Surrogate-model predictions

1. monoclinic Ni3Sn4(001)/tetragonal BaO2(001) stack: surrogate r2SCAN+rVV10 (remark: this method failed a lab check: work of separation) work of separation 1.05 J/m²
2. tetragonal AgInSe2(101)/tetragonal KInTe2(211) stack: surrogate r2SCAN+rVV10 work of separation 0.47 J/m²
3. trigonal Ti6O(10-10)/tetragonal InBi(001) stack: surrogate r2SCAN+rVV10 work of separation 2.5 J/m²
4. tetragonal Ta2Si(211)/tetragonal ZrH2(101) stack: surrogate r2SCAN+rVV10 work of separation 2.82 J/m²
5. CrB-type TaB(111)/cubic SrSe(100) stack: surrogate r2SCAN+rVV10 (remark: this method failed a lab check: work of separation) work of separation 1.13 J/m²
6. Fd-3m PrPt2(110) on Pm-3m KHgF3(110): surrogate r2SCAN+rVV10 (remark: this method failed a lab check: work of separation) work of separation 3.23 J/m²
7. cubic RuAl(110)/hexagonal ZrNi3(10-10) stack: surrogate r2SCAN+rVV10 work of separation 4.62 J/m²
8. Im-3m W(100) on F-43m InP(100): surrogate r2SCAN+rVV10 (remark: this method failed a lab check: work of separation) work of separation 3.64 J/m²
9. Fm-3m Pd(111) on P4/mmm CuAu(001): surrogate r2SCAN+rVV10 work of separation 3.79 J/m²
10. cubic SrHg(100)/monoclinic Ni3Sn4(100) stack: surrogate r2SCAN+rVV10 work of separation 2.05 J/m²
11. P-3m1 Ti2O(0001) on P63/mmc K3Bi(0001): surrogate r2SCAN+rVV10 (remark: this method failed a lab check: work of separation) work of separation 0.94 J/m²
12. tetragonal Ti5Se4(100)/cubic Nb3Al2C(100) stack: surrogate r2SCAN+rVV10 work of separation 1.74 J/m²
13. tetragonal Ti2N(110)/cubic TiC(100) stack: surrogate r2SCAN+rVV10 work of separation 3.67 J/m²
14. Ca(001) on PbWO4(001) (scheelite structure): surrogate r2SCAN+rVV10 (remark: this method failed a lab check: a work of adhesion's change between two substrates) work of separation 1.47 J/m²
15. hexagonal Sr(0001)/L10 NbIr(101) stack: surrogate r2SCAN+rVV10 work of separation 2.11 J/m²
16. fcc Pt(110)/α2-Ti3Al(0001) stack: surrogate r2SCAN+rVV10 work of separation 5.76 J/m²
17. WC-type ZrTe(10-10)/orthorhombic Ba2ZnSb2(011) stack: surrogate r2SCAN+rVV10 (remark: this method failed a lab check: work of separation) work of separation 0.64 J/m²